Estimated by a model fitted to DFT

antiferrodistortive SrTiO3, defect pair of C incorporated on the O sublattice and Sn incorporated on the Ti sublattice by estimated HSE06 -> complex binding energy (> 0 is attractive) for neutral defects 0.13 eV
AlN, defect pair of Nb incorporated on the Al sublattice and O incorporated on the N sublattice by ML-estimated HSE06 -> complex binding energy (> 0 is attractive) for (Nb_Al–O_N)²⁺ formed from Nb_Al⁺ + O_N⁺ -0.52 eV
Si, defect pair of a substitutional Au atom and a substitutional Ti atom by surrogate HSE06 (remark: shallow levels aren't counted) -> (0/−) acceptor level below the conduction band 0.52 eV
β-Ga2O3, defect pair of Se incorporated on the O sublattice and Zr incorporated on the Ga sublattice by ML-estimated HSE06 -> complex binding energy (> 0 is attractive) for E_F at the CBM -0.38 eV
GaN, defect pair of S incorporated on the N sublattice and Sr incorporated on the Ga sublattice by estimated HSE06 -> complex binding energy (> 0 is attractive) for (S_N–Sr_Ga)⁺ formed from S_N⁺ + Sr_Ga⁰ 0.14 eV
InGaZnO4 [P2/m], defect pair of F incorporated on the O sublattice and Mg incorporated on the Ga sublattice, modeled as an ordered alloy by ML-estimated HSE06 -> complex binding energy (> 0 is attractive) for (F_O–Mg_Ga)⁺ formed from F_O⁺ + Mg_Ga⁰ 0.34 eV
alpha-quartz SiO2 [P3221], defect pair of an O-site vacancy and K in an interstitial position by ML-HSE06 -> complex binding energy (> 0 is attractive) for neutral defects 1.57 eV
bixbyite In2O3 [Ia-3], Mo on In's site next to interstitial vanadium (V, which isn't a vacancy) by estimated HSE06 -> complex binding energy (> 0 is attractive) for (Mo_In–vanadium_i)³⁺ formed from Mo_In⁺ + vanadium_i²⁺ -0.49 eV
4H-SiC [P63mc], defect pair of Cl incorporated on the C sublattice and S incorporated on the C sublattice by surrogate HSE06 -> complex binding energy (> 0 is attractive) for (Cl_C–S_C)⁺ formed from Cl_C⁰ + S_C⁺ 0.85 eV
CuAu-type InGaAs2, defect pair of Cr in an interstitial position and Li in an interstitial position, modeled as an ordered alloy by ML-estimated HSE06 -> complex binding energy (> 0 is attractive) for (Cr_i–Li_i)⁺ formed from Cr_i⁺ + Li_i⁺ + e⁻ -0.06 eV
rutile SnO2 [P42/mnm], defect pair of C incorporated on the Sn sublattice and Nb incorporated on the Sn sublattice by surrogate HSE06 -> complex binding energy (> 0 is attractive) for neutral defects 0.52 eV
GeO2 [P3121], Mo migration by the interstitial mechanism, α-quartz, charge +1 by estimated HSE06 -> migration barrier 0.79 eV